Machine-learning estimates, not calculations

| Crystal | Functional | Remark | Result |
|---|---|---|---|
| Ti₂AlN(0001) (P6₃/mmc)/V₂GaC(0001) (P6₃/mmc) interface | ML-r²SCAN+rVV10 | - | work of interfacial separation 5.86 J m⁻² |
| Ti₃AlC₂(0001) (P6₃/mmc)/ScSi(010) (Cmcm) interface | ML-r²SCAN+rVV10 | - | work of interfacial separation 2.73 J m⁻² |
| ThSe₂(001) (Pnma)/BiO₂(11-1) (C2/c) interface | ML-r²SCAN+rVV10 | - | work of interfacial separation 1.48 J m⁻² |
| LaCuOSe(102) (P4/nmm)/PtAs₂(100) (Pa-3) interface | ML-r²SCAN+rVV10 | - | work of interfacial separation 0.85 J m⁻² |
| wurtzite-type GaN(10−10) covered by CuPd(110) | ML-r²SCAN+rVV10 | this method failed its lab check | work of separation (WoS) 2.18 J m⁻² |
| P6/mmm TaB2(0001) on Pm-3m KMgF3(100) | ML-r²SCAN+rVV10 | this method failed a lab check: work of separation | work of interfacial separation 0.85 J m⁻² |
| SrNb₄O₆(001) (P4/mmm)/Mo₂N(100) (I4₁/amd) interface | ML-r²SCAN+rVV10 | - | work of interfacial separation 2.43 J m⁻² |
| Li(100) (Im-3m)/SrZrN₂(10-14) (R-3m) interface | ML-r²SCAN+rVV10 | this method failed a lab check: work of separation | work of interfacial separation 1.21 J m⁻² |
| Sc₃InN(110) (Pm-3m)/NdCd(110) (Pm-3m) interface | ML-r²SCAN+rVV10 | - | work of interfacial separation 1.84 J m⁻² |
| Ba₃SnO(110) (Pm-3m)/ZnSiAs₂(110) (I-42d) interface | ML-r²SCAN+rVV10 | this method failed a lab check: work of separation | work of interfacial separation 1.18 J m⁻² |
| Cr₂O₃(0001) (R-3c)/AlF₃(0001) (R-3c) interface | ML-r²SCAN+rVV10 | - | work of interfacial separation 0.99 J m⁻² |
| NbIr(100) (P4/mmm)/SrNbO₃(010) (Pnma) interface | ML-r²SCAN+rVV10 | - | work of interfacial separation 3.5 J m⁻² |
| Ba₃SnO(110) (Pm-3m)/Ca₂AsI(10-14) (R-3m) interface | ML-r²SCAN+rVV10 | this method failed a lab check: work of separation | work of interfacial separation 0.52 J m⁻² |
| IrGe₄(0001) (P3₁21)/Sc₂O₂S(0001) (P6₃/mmc) interface | ML-r²SCAN+rVV10 | this method failed a lab check: work of separation | work of interfacial separation 0.87 J m⁻² |
| Im-3m Nb(110) on P42/mnm NiF2(110) | ML-r²SCAN+rVV10 | this method failed a lab check: work of separation | work of interfacial separation 1.21 J m⁻² |
| IrSi(101) (Pnma)/CaTa₄O₁₁(10-12) (P6₃22) interface | ML-r²SCAN+rVV10 | this method failed a lab check: work of separation | work of interfacial separation 1.79 J m⁻² |